Machine-learning estimates, not calculations

wurtzite ZnO (P63mc), Ag on Zn's site next to Ni on Zn's site | ML-predicted HSE06 | pairing energy (neutral pair from neutral constituents, energy released on pairing): 0.22 eV
monoclinic hafnium oxide (No. 14), In_{Hf}–K_{i} center | ML-estimated HSE06 | pairing energy (EF at the CBM, energy released on pairing): 0.5 eV
bixbyite indium oxide (No. 206), Li_{In}–Mn_{In} center | estimated HSE06 | pairing energy ((Li_{In}-Mn_{In})′ formed from Li_{In}′′ + Mn_{In}•, energy released on pairing): 1.06 eV
cubic gallium arsenide, As_{Ga}–Ti_{Ga} center | ML-estimated HSE06 | pairing energy (EF at midgap, energy released on pairing): 0.21 eV
rhombohedral LaAlO3 (R-3c), Be on La's site next to a vacancy of O | ML-predicted HSE06 | pairing energy ((Be_{La}-v_{O})• formed from Be_{La}′ + v_{O}••, energy released on pairing): 1.04 eV
cubic magnesium oxide (No. 225), Y_{Mg}–Mn_{i} center | ML-HSE06 | pairing energy ((Y_{Mg}-Mn_{i})• formed from Y_{Mg}• + Mn_{i}×, energy released on pairing): 0.26 eV
β-Si3N4 (P63/m), Nb on Si's site next to interstitial Si | ML-predicted HSE06 | pairing energy ((Nb_{Si}-Si_{i})• formed from Nb_{Si}× + Si_{i}•, energy released on pairing): 1.86 eV
zinc-blende GaP (F-43m), As on P's site next to Hf on Ga's site | ML-estimated HSE06 | pairing energy ((As_{P}-Hf_{Ga})• formed from As_{P}× + Hf_{Ga}•, energy released on pairing): -0.01 eV
alpha-quartz silica, Li_{Si}–Mg_{Si} center | surrogate HSE06 | pairing energy ((Li_{Si}-Mg_{Si})′ formed from Li_{Si}× + Mg_{Si}′, energy released on pairing): 3.39 eV
wurtzite AlN (P63mc), Te on N's site next to interstitial Mn | estimated HSE06 | pairing energy ((Te_{N}-Mn_{i})′ formed from Te_{N}× + Mn_{i}′, energy released on pairing): 0.97 eV
CuAu-I ordered In0.5Ga0.5As (No. 115), Al_{Ga}–Li_{Ga} center, ordered alloy phase | estimated HSE06 | pairing energy (EF at midgap, energy released on pairing): -0.05 eV
wurtzite gallium nitride (No. 186), Cd_{Ga}–Zn_{Ga} center | estimated HSE06 | pairing energy ((Cd_{Ga}-Zn_{Ga})× formed from Cd_{Ga}× + Zn_{Ga}×, energy released on pairing): 0.36 eV
monoclinic zirconia (No. 14), In_{Zr}–Sc_{Zr} center | estimated HSE06 | pairing energy ((In_{Zr}-Sc_{Zr})× formed from In_{Zr}× + Sc_{Zr}×, energy released on pairing): 1.02 eV
4H-silicon carbide, B_{Si}–F_{C} center | ML-HSE06 | pairing energy ((B_{Si}-F_{C})× formed from B_{Si}′ + F_{C}•, energy released on pairing): 1.64 eV
zircon-type hafnium silicate, C_{O}–S_{O} center | ML-HSE06 | pairing energy (EF at midgap, energy released on pairing): 1.25 eV
orthorhombic disilicon dinitride oxide (No. 36), B_{Si}–Mn_{i} center | ML-estimated HSE06 | pairing energy (neutral pair from neutral constituents, energy released on pairing): 4.39 eV
monoclinic ordered Hf0.5Zr0.5O2 (No. 7), Ge_{Hf}–N_{i} center, ordered alloy phase | ML-predicted HSE06 | pairing energy ((Ge_{Hf}-N_{i})••• formed from Ge_{Hf}× + N_{i}•••, energy released on pairing): 1.47 eV
rutile tin dioxide (No. 136), As_{Sn}–Sc_{Sn} center | ML-estimated HSE06 | pairing energy ((As_{Sn}-Sc_{Sn})× formed from As_{Sn}• + Sc_{Sn}′, energy released on pairing): 0.67 eV
C (Fd-3m), O on C's site next to Re on C's site | ML-estimated HSE06 | pairing energy (EF at the CBM, energy released on pairing): 6.08 eV
beta-Ga2O3 (C2/m), Mn on Ga's site next to Si on O's site | ML-estimated HSE06 | pairing energy ((Mn_{Ga}-Si_{O})•••• formed from Mn_{Ga}× + Si_{O}••••, energy released on pairing): 0.98 eV
c-boron arsenide, Co_{i}–Co_{i} center | ML-estimated HSE06 | pairing energy (EF at midgap, energy released on pairing): -0.29 eV
A-lanthanum oxide, C_{La}–v_{O} center | estimated HSE06 | pairing energy ((C_{La}-v_{O})••••• formed from C_{La}••• + v_{O}••, energy released on pairing): 0.16 eV
corundum (alumina), B_{Al}–Be_{Al} center | estimated HSE06 | pairing energy ((B_{Al}-Be_{Al})•• formed from B_{Al}• + Be_{Al}•, energy released on pairing): 0.6 eV
molybdenite (molybdenum disulfide) (No. 194), Re_{Mo}–Si_{Mo} center | ML-estimated HSE06 | pairing energy ((Re_{Mo}-Si_{Mo})× formed from Re_{Mo}• + Si_{Mo}′, energy released on pairing): 0.39 eV